Rough figures, taken from calculations and perturbed at random.

Within the approximate r2SCAN approximation, the ΔE relative to the closest pair (lowest found, q = -2, d = 4.43 Å) for an Al–N defect pair (Al_Hf–N_O) in monoclinic ZrHfO4 (Pc, ordered mixed crystal) takes the value -0.11 eV.
With approximate r2SCAN, the ΔE relative to the closest pair (lowest found, q = +2, d = 2.99 Å) for Be on B's site next to a vacancy of N in BN (F-43m) is 0.2 eV.
Method: approximate r2SCAN; property: ΔE relative to the closest pair (lowest found, q = +2, d = 5.67 Å); structure: a Te–Te defect pair (Te_As–Te_As) in GaAs; value: -0.15 eV.
The ΔE relative to the closest pair (lowest found, q = +1, d = 4.34 Å) for a N–vacancy defect pair (N_O–V_O) in C-type Sc2O3, according to approximate r2SCAN, is 0.3 eV.
With approximate r2SCAN, the ΔE relative to the closest pair (lowest found, q = -1, d = 3.74 Å) for an Al–C defect pair (Al_Ga–C_N) in GaN is -0.37 eV.
Approximate r2SCAN ΔE relative to the closest pair (lowest found, q = 0, d = 3.9 Å) for a N–Si defect pair (N_O–Si_Sc) in cubic Sc2O3 (Ia-3): about 0.53 eV.
The approximate r2SCAN number for the ΔE relative to the closest pair (lowest found, q = +3, d = 4.26 Å) of a Sb–vacancy defect pair (Sb_Sn–V_O) in rutile SnO2 is -0.7 eV.
The table lists the approximate r2SCAN ΔE relative to the closest pair (lowest found, q = +2, d = 3.96 Å) for Cl on O's site next to F on O's site in α-Al2O3 (R-3c) as about 0.2 eV.
The approximate r2SCAN result for the ΔE relative to the closest pair (lowest found, q = -2, d = 3.85 Å) of an Al–In defect pair (Al_Si–In_Si) in Si is -0.5 eV.
We consider a Ge–N defect pair (Ge_C–N_C) in cubic C (Fd-3m), for which the approximate r2SCAN ΔE relative to the closest pair (lowest found, q = +1, d = 2.52 Å) is about 1.29 eV.
Method: approximate r2SCAN; property: ΔE relative to the closest pair (lowest found, q = +2, d = 2.52 Å); structure: a Ge–O defect pair (Ge_C–O_C) in cubic C (Fd-3m); value: about 1.81 eV.
What does approximate r2SCAN give for the ΔE relative to the closest pair (lowest found, q = -2, d = 3.08 Å) of C on N's site next to Mg on Al's site in wurtzite AlN (P63mc)? about -0.61 eV.
Using approximate r2SCAN, we find that the ΔE relative to the closest pair (lowest found, q = +2, d = 4.37 Å) for a Ge–Si defect pair (Ge_Al–Si_Al) in AlN is about 0.0 eV.
Approximate r2SCAN puts the ΔE relative to the closest pair (lowest found, q = 0, d = 5.67 Å) for a Be–Sn defect pair (Be_Ga–Sn_Ga) in GaAs at 0.11 eV.
